Q: What does ML-r2SCAN give for the interface between Er2Pt and AlGaN2 (000-1)?
A: The interfacial energy is -0.04 J m⁻².

Q: What does ML-r2SCAN give for the interface between InBi and AlN (10-10)?
A: The interfacial energy is 2.06 J m⁻².

Q: What does ML-r2SCAN give for the interface between ErPt2 and Ga2AsP (110)?
A: The interfacial energy is 0.46 J m⁻².

Q: What does ML-r2SCAN give for the interface between AuIn2 and AlN (000-1)?
A: The interfacial energy is 1.95 J m⁻².

Task: estimate the ML-r2SCAN result for the interface between AuPb2 and 4H-SiC (0001).
Answer: interfacial energy 1.78 J m⁻²

Q: What does ML-r2SCAN give for the interface between HfGa3 and O-terminated diamond (111)?
A: The interfacial energy is -5.09 J m⁻².

Q: What does ML-r2SCAN give for V2AlC on GaAs(001)?
A: The interfacial energy is 0.81 J m⁻².

Task: estimate the ML-r2SCAN result for the interface between Co2Si and AlN (0001).
Answer: interfacial energy 2.56 J m⁻²